Estimated by a model fitted to DFT

compound; functional; remark; work of separation [J/m²]
orthorhombic HfGeTe4(010) with an α-Tl(10-11) overlayer; estimated r2SCAN+rVV10; this method failed a lab check: work of separation; 0.5
α-GaGeTe(0001) with a tetragonal LaOF(101) overlayer; estimated r2SCAN+rVV10; -; 0.4
I41/amd Zr9S2(001) on Pm-3n W(100); estimated r2SCAN+rVV10; -; 4.9
orthorhombic Pd3S(001) with a hexagonal TiB2(0001) overlayer; estimated r2SCAN+rVV10; -; 4.8
trirutile-type Bi2MgO6(110) with a hexagonal Nb3Se4(10-10) overlayer; estimated r2SCAN+rVV10; this method failed a lab check: work of separation; 3.9
cubic Pd13Te3(100) with a tetragonal WB(001) overlayer; estimated r2SCAN+rVV10; -; 3.8
P63/mmc Ti2AlN(10-10) on P63/mmc BaAgP(10-10); estimated r2SCAN+rVV10; this method failed a lab check: work of separation; 0.8
rhombohedral Ca2AsI(10-14) with a hexagonal NbN(10-10) overlayer; estimated r2SCAN+rVV10; this method failed a lab check: work of separation; 0.9
tetragonal BaMoO4(001) with a cubic GaAs(110) overlayer; estimated r2SCAN+rVV10; -; 0.6
P6/mmm NbAu2(10-11) on P4/nmm PbBrF(001); estimated r2SCAN+rVV10; this method failed a lab check: work of separation; 0.7
Ce(111)/B-terminated aluminium diboride-type TaB2(0001); estimated r2SCAN+rVV10; this method has passed no lab check, and failed one on pairs that react; 4.8
F-43m BN(100) on F-43m BeS(110); estimated r2SCAN+rVV10; -; 1
tetragonal Ir3Si(101) with a hexagonal Ti2InN(0001) overlayer; estimated r2SCAN+rVV10; -; 6.3
β-Li3Sb(110) with a tetragonal CuGaSe2(110) overlayer; estimated r2SCAN+rVV10; -; 0.7
Pnma ThS2(011) on P2/c MgWO4(110); estimated r2SCAN+rVV10; -; 1.1
β-DyH2(110) with a body-centered cubic Mo(110) overlayer; estimated r2SCAN+rVV10; -; 2.5
orthorhombic BaZnF4(010) with a cubic LaH2(111) overlayer; estimated r2SCAN+rVV10; this method failed a lab check: work of separation; 0.6
tetragonal FePd(001) with an orthorhombic NiSi(111) overlayer; estimated r2SCAN+rVV10; -; 4.2
cubic PbS(110) with a hexagonal Nb3Se4(10-10) overlayer; estimated r2SCAN+rVV10; this method failed a lab check: work of separation; 0.9
Pd(001) on Ti5Si3(10−10) (Mn5Si3 structure); estimated r2SCAN+rVV10; this method has passed no lab check, and failed one on pairs that react; 4.8
trigonal CaI2(0001) with a hexagonal Nb5N6(0001) overlayer; estimated r2SCAN+rVV10; this method failed a lab check: work of separation; 0.6
orthorhombic BiNbO4(010) with an orthorhombic ZrGe2(001) overlayer; estimated r2SCAN+rVV10; this method failed a lab check: work of separation; 0.7
P-3m1 MgCl2(0001) on Pnma Sr2Ge(001); estimated r2SCAN+rVV10; -; 0.3
P63/mmc Ru(10-10) on Cmc21 MoP2(010); estimated r2SCAN+rVV10; -; 3.7